A machine-learned model estimated all of the following values to approximate the stated functional; they are not calculations or measurements. Some random noise has been added.

With the surrogate HSE06 functional, the binding energy (neutral pair relative to its separate neutral parts, positive if bound) for a defect pair in SiGe with a single Ba atom replacing Si next to substitutional Co on the Ge site works out to 2.0 eV.
For the stepwise interstitial binding energy of a vacancy whose nearest neighbours include one Sb in Si with a single Li interstitial attached (remark: all defects neutral), surrogate HSE06 yields 1.17 eV.
According to surrogate HSE06, the interstitial trapping energy for the complex formed when a single vanadium interstitial joins a cluster of one Sb substituted next to a vacancy in germanium (remark: all defects neutral) equals about 3.11 eV.
In the case of the 1NN complex of one Ta atom in place of a host Ge atom with Zr substituting for Ge in germanium, the defect-pair binding energy (all species neutral, positive for attraction) from surrogate HSE06 is 2.2 eV.
Using surrogate HSE06, we find that the interstitial detachment energy (cost of moving the added interstitial far from the cluster, all species neutral) for the defect in germanium made by adding a single Ag interstitial to the dopant-decorated vacancy Al3V is 3.20 eV.
In the surrogate HSE06 description of Ge (Fd-3m) containing one C atom in place of a host Ge atom and an extra H atom between lattice sites as nearest neighbours, the neutral-state binding energy is 1.7 eV.
For the 1NN complex of a vacancy on the Si sublattice with Ni on the Si sublattice in SiGe (F-43m), surrogate HSE06 gives the neutral complex binding energy as 0.6 eV.
The entry for a defect pair in germanium with an interstitial N atom next to an interstitial Na atom records the surrogate HSE06 binding energy (energy released when two neutral defects form a neutral pair) as 1.8 eV.
Surrogate HSE06 predicts the interstitial-to-cluster binding energy for Ge (Fd-3m) containing an interstitial Au atom attached to a single B3V defect (remark: all defects neutral) to be about 4.6 eV.
Note on a vacancy whose nearest neighbours include two Ga and two Al in silicon (remark: all defects neutral): total cluster binding energy with surrogate HSE06 is 4.9 eV.
According to surrogate HSE06, the pairwise binding energy for a defect pair in silicon with the Na interstitial next to Zn at an interstitial site (remark: all defects neutral) equals 0.9 eV.
Estimated binding energy (cost of moving the two defects far apart, all species neutral) for the 1NN complex of one F atom in place of a host Si atom with Se at a site normally held by Ge in SiGe (surrogate HSE06): 1.8 eV.
What does surrogate HSE06 give for the vacancy-dopant cluster binding energy (amount by which the neutral cluster lies below all its isolated neutral parts) of a cluster of three C and one Sn substituted next to a vacancy in Ge? about 1.1 eV.
Entry for the 1NN complex of Mo on the Ge sublattice with Fe at an interstitial site in Ge: surrogate HSE06 binding energy (energy released when two neutral defects form a neutral pair) = 2.1 eV.
For a single Sb atom replacing Ge as a nearest neighbour of S substituting for Si in SiGe, ordered as zinc blende (the real alloy is random), the pair binding strength (energy by which the neutral pair lies below its separate neutral constituents) expected from surrogate HSE06 is 1.0 eV.
[surrogate HSE06] The overall cluster binding energy (all species neutral, positive when more stable than the fully separated parts) for a vacancy whose nearest neighbours include one Zn and one C in silicon is 2.67 eV.
If you need the pair stabilization energy (energy saved by combining two neutral defects into a neutral complex) for a pair of adjacent defects in SiGe, ordered as zinc blende (the real alloy is random) comprising one C atom in an interstitial position and Sb at a site normally held by Ge, surrogate HSE06 gives 1.0 eV.
In the case of a single Ba atom replacing Si as a nearest neighbour of the Li-on-Ge substitution in SiGe, the pair stabilization energy (energy saved by combining two neutral defects into a neutral complex) from surrogate HSE06 is 3.0 eV.
